Neural-network predictions for materials that may not exist (not calculations).

## In0.375Ga0.625As0.25P0.75/GaAs0.8125Sb0.1875 on InSb(001)
ML-HSE06+SOC results
remark: this method failed a lab check
hole barrier from the first layer into the second: -0.3 eV

## Sn3Ni2ZnAs3 in P4/mmm, no. 123
ML-r2SCAN results
mean linear thermal expansion at 300 K: 17 ppm/K

## Zr3B2 in P4/mbm, no. 127, Zr diffusion via vacancies, path: the easiest
ML-r2SCAN on a learned potential's paths results
migration barrier: 1.5 eV

## TlSb on amorphous ZrO2
ML-r2SCAN results
remark: a learned potential made the glass
unrelaxed work of separation: 0.3 J/m²

## amorphous Sn4Te65Zr31
ML-r2SCAN with HSE06's shift results
remark: a learned potential made the glass; this method failed a lab check
predicted Tauc gap: 1.2 eV

## Hg9Cd4Mg3S16 in P2, no. 3
ML-r2SCAN and r2SCAN+rVV10 results
electronic permittivity: 6.6

## Mo3Si in contact with F-terminated diamond (110)
ML-r2SCAN results
interface energy: -2.3 J/m²

## amorphous Hf54Ge33Si13 oxide
ML-r2SCAN+rVV10 results
remark: a learned potential made the glass
formation energy: -2.9 eV/atom

## monolayer ZrSe2 on PtTe
ML-r2SCAN+rVV10 with HSE06 band edges results
remark: this method failed a lab check
electron barrier: 0.2 eV

## cubic YIr2 (111) on tetragonal Cu2HgGeS4 (001)
ML-r2SCAN+rVV10 results
remark: this method failed a lab check
work of separation: 3.0 J/m²

## β-AlInxGa1−xO3 (x = 0.25)/β-(AlxGa1−x)2O3 (x = 0.75), (010) orientation, at the in-plane lattice constant of β-Ga2O3
an ML model of a dielectric-dependent hybrid+SOC results
remark: this method failed a lab check
hole barrier from the first layer into the second: 0.0 eV

## GePt2Cu in Pmmn, (001) surface
an ML model of the study of adsorption in HSE06+D4 (starting from r2SCAN's structures) results
adsorption energy of CO by HSE06+D4: -1.1 eV

## MgMn2FeC in P4/mmm, (100) surface
an ML model of the study of adsorption in HSE06 (starting from r2SCAN+rVV10's structures) results
adsorption energy of S by HSE06: -2.4 eV

## Li4Sr3P4 in Immm
ML-HSE06 results
electronic permittivity: 7.1

## NaAmC2O6(010) surface in Pmc21, no. 26
ML-r2SCAN results
surface energy: 0.6 J/m2

## K4CdZnGe2 in C2/m, (10-1) surface
ML-r2SCAN results
surface energy: 0.3 J/m2

## ZrCs2Ge3O9 in P63/m, no. 176, substitutional Tm impurity at the Cs site (TmCs), at the allowed chemical potentials that minimize its formation energy
ML-r2SCAN with HSE06 band edges results
remark: further charges may be stable
formation energy with Fermi level in mid gap: 2.0 eV

## CuPt5 in P-62m
ML-r2SCAN results
formation energy: 0.0 eV/atom

## amorphous C25H13O10Si52 (mass density 2.841 g cm⁻³)
ML-r2SCAN+rVV10 results
remark: a learned potential made the glass
formation energy: -0.2 eV/atom

## L12 NbRh3 (111) on cubic BaSe (100)
ML-r2SCAN+rVV10 results
remark: this method failed a lab check
work of separation: 1.4 J/m²

## La2Te2S in R-3m, no. 166, La diffusion via vacancies, ion charge: 3, path: the easiest
ML-r2SCAN+rVV10 on a learned potential's paths results
migration barrier: 1.4 eV

## amorphous Si0.52Al0.45La0.03O1.76
an ML model of a learned potential results
density: 2.6 g/cm³

## InAuCuMg in F-43m, no. 216
ML-r2SCAN results
plasma frequency: 8.0 eV

## Be10Cd8Mg2Te15S5(011) surface in Pc, no. 7
ML-r2SCAN+rVV10 results
surface energy: 0.5 J/m2